Estimates, from a fitted model

# ML-estimated average atomic volume [Å^3]; ML-estimated hardness [GPa]
barium calcium oxide (BaCaO2) 17.5 5.00
CeAs2H2CO6 13.2 3.45
CsP2 34 1.73
LiYP2H2CO7 11.2 4.75
dysprosium manganese gallium oxide (Dy2MnGaO6) 11.4 12.9
BaNd2CdO5 15.9 6.3
palladium indium fluoride (PdInF6) 13.5 3.56
NdAs2S 22 3.22
NbKP2S7 24 1.83
BaIr1.9Rh0.1P2 19.6 6.9
Rb1.9K0.1CuCl4H4O2 18.0 1.53
tantalum molybdenum oxide (TaMoO) 13.1 11.8
LaCd2Ga intermetallic 24 2.24
BiO2N10H3 11.7 1.85
samarium cobalt oxide (Sm2Co2O) 17.5 5.9
Gd2P3H3S9 20 1.93
Sr0.3Ba0.7TiP2O8 13.5 7.0
Cd3H2GeSeO8 12.3 3.57
VH7N4 8.6 2.35
TbSnNi2 17.0 4.46
praseodymium osmium oxide (Pr3OsO7) 14.0 9.1
praseodymium tungsten oxide (PrW2O8) 14.6 5.4
BaCONBr 21 1.65
Si0.99Ge0.01C4N4H10 10.8 1.62
potassium niobium osmium oxide (K4Nb6Os3O24) 14.3 6.8
Mg3Mo2H2O10 12.4 4.88
PbAu5O8F 14.1 4.22
Cu2SbLi4CO3N 13.1 2.78
sodium iron lead oxide (NaFe5PbO9) 12.1 6.0
Ca0.2Eu0.8Pb3 30 0.83
LuAs2ClO4 15.5 3.02
Eu2Ge3Co8 14.5 6.5